In5 Mn2 Ti4 (space group P2/m) | ML-DFT (r2SCAN) | estimated E_g: 0.00 eV
Ti2InIrGe2 (space group Pm), Ge vacancy | ML-r2SCAN with HSE06 band edges (remark: further charges may be stable) | acceptor ionization energy (−/0): 0.51 eV
Ta6Zn7 (space group R-3m), (10-11) surface | ML-DFT (r2SCAN) | r2SCAN-calculated hydrogen adsorption energy ΔE_H: -1.06 eV
P4/nmm LaOCl(001) on P63/mmc Zr2N2S(0001) | ML-r2SCAN+rVV10 with HSE06 band edges | E_v(LaOCl) - E_v(Zr2N2S): -2.28 eV